Machine-learning estimates, not calculations

a Ce (001) coating on VC (001) (rock salt type) was studied in ML-r2SCAN+rVV10 (remark: this method has passed no lab check, and failed one on pairs that react), where its work of separation equals 2.75 J/m².